Estimated by a model fitted to DFT

ML-predicted HSE06 predicts that the C$_\text{P}$–W$_\text{In}$ center in cubic InP [F$\bar{4}$3m, cubic] (remark: shallow levels aren't counted) has a donor level (0/+) above E$_{v}$ of 1.04 eV. estimated HSE06 predicts that the Mg$_\text{Hf}$–Na$_\text{Hf}$ center in ferroelectric orthorhombic HfO$_{2}$ (remark: shallow levels aren't counted) has a transition level (3-/-) above E$_{v}$ of 1.63 eV.